According to ML-r2SCAN, Sc₁₃AuC₁₄(0001) in R-3 has an E_vac − EF of 3.68 eV. According to ML-LDA, Ta₃O(10-11) in R32 has an E_vac − EF of 4.06 eV. According to ML-r2SCAN, ordered Ca₀.₅Ba₀.₅Cu₂(10-12) in P6/mmm has an E_vac − EF of 2.82 eV. At the ML-r2SCAN level, Li₃CaAg₂(100) in C2/m shows an E_vac − EF of 2.88 eV.